Learned estimates of DFT results for real and hypothetical materials

ML-r2SCAN meta-GGA run on Ho4Si2O7S3 [I4_1/amd] finished: static dielectric constant = 17.8
ML-r2SCAN and r2SCAN+rVV10 run on VAgRb2Te2Se2 [P-1] finished: static dielectric constant = 8.5
ML-r2SCAN and r2SCAN+rVV10 run on CdSc2Se4 [I-4] finished: static dielectric constant = 9.8
ML-r2SCAN0 run on ScAs5O14 [P21] finished: static dielectric constant = 7.2